Estimated by a model fitted to DFT

Calculations on Cmcm ZrTe5(021) on F-43m CdTe(110) with ML-r²SCAN+rVV10 (remark: this method failed a lab check: work of separation) yield a separation work of 0.19 J/m2.
With ML-r²SCAN+rVV10, we obtain for a film of Pt$_3$Si(10$\bar{1}$) on tetragonal BaTiO$_3$(110) (remark: this method failed a lab check: work of separation) a separation work of 1.49 J/m2.
Calculations on a film of HfH$_2$(101) on VN(100) with ML-r²SCAN+rVV10 yield a separation work of 2.52 J/m2.
Calculations on a film of PtF$_4$(110) on SrZnF$_4$(101) with ML-r²SCAN+rVV10 yield a separation work of 1.22 J/m2.
With ML-r²SCAN+rVV10, we obtain for a film of Zr$_2$Ni(211) on MnGa(001) a separation work of 3.81 J/m2.
Calculations on a film of LaMg(110) on Zr$_3$Te(100) with ML-r²SCAN+rVV10 yield a separation work of 2.06 J/m2.
Calculations on a film of Fe$_3$Al(110) on Sn(101) with ML-r²SCAN+rVV10 yield a separation work of 2.48 J/m2.
With ML-r²SCAN+rVV10, we obtain for a film of TiGe$_2$(010) on Tc(10$\bar{1}$0) a separation work of 3.9 J/m2.